Estimates, from a fitted model

# ML-estimated atomic volume [Å³]; ML-estimated Debye θ [kelvins]; ML-estimated polycrystalline shear modulus [GPa]; ML-estimated tensile modulus [gigapascals]; ML-estimated thermal conductivity [W/mK]
Zn3GaN: 13.98 313 44.4 114 13.9
TeH8SBr6F3: 18.60 148 4.88 12.6 0.65
RbGaH$_{2}$Sb$_{2}$O$_{6}$: 15.14 254 18.7 48.1 1.32
Te$_{3}$W$_{2}$Se$_{4}$Br$_{8}$O$_{2}$: 28.9 133 8.5 21.8 0.60
MnSmSi$_{4}$ (space group Pbam): 15.89 507 88 209 6.0
TiCu2Si: 13.07 401 67 179 20.1
Zn$_{2}$Ta$_{2}$Y$_{2}$BaO$_{11}$: 12.87 409 68 178 1.73
Cu$_{10}$Cd$_{5}$Si$_{16}$: 16.01 384 51 133 21.7
TiCu$_{2}$Tb$_{2}$O$_{7}$: 11.61 452 75 198 2.60
Er7Co2O2: 19.84 235 39.7 103 1.46
W$_{3}$InCsO$_{8}$: 13.79 336 59 151 3.50
Ag$_{4}$SeO$_{4}$Te: 16.23 181 14.7 39.5 0.440
CuLiAs: 15.40 307 29.3 76 26.4
CsTaPVO$_{8}$: 16.27 337 35.3 88 2.15
Eu$_{1.83}$Ta$_{6}$I$_{9}$O$_{32}$: 16.05 256 29.9 77 1.83
NaHoPdO3: 12.99 380 55 137 3.20
SrYbAl3: 24.1 305 35.5 85 18.2
Cu$_{2}$H$_{5}$C$_{3}$Br$_{2}$N$_{4}$O: 13.01 227 7.7 20.2 1.55
Ca2AlH7: 10.32 600 36.5 85 4.93
CaKH$_{3}$: 17.32 426 20.0 46.6 5.5
CrRb$_{5}$Sb$_{2}$H$_{2}$O$_{8}$: 18.43 222 14.2 36.3 0.72
H$_{3}$IrTi$_{3}$I$_{2}$O$_{2}$: 15.83 236 27.0 68 2.54
Ba$_{1.764}$H$_{2.529}$I$_{0.5}$Cl$_{0.5}$: 22.7 219 17.8 43.8 1.62
GaMnF$_{5}$: 12.71 416 36.5 91 2.73